These calculated values have been blurred a little, so none is exact

Formula, Space group, System, Method, Remark, Result
α-quartz SiO2, P3221, single H interstitial and one Zr atom in place of a host Si atom on neighbouring sites, approximate HSE06, -, fixed-charge binding energy (q = -1) 1.02 eV
α-Al2O3, -, nearest-neighbour pair of C substituting for O and one Cl atom in place of a host O atom, approximate HSE06, C_O–Cl_O(-1) has rearranged away from the named sites, fixed-charge binding energy for C_O(-2) + Cl_O(+1) → C_O–Cl_O(-1) 1.93 eV